Estimated by a model fitted to DFT

Calculations on P4/mmm TaRu(111) on P3112 V6C5(0001) with ML-predicted r2SCAN+rVV10 yield an ideal work of separation of 5.06 J m⁻².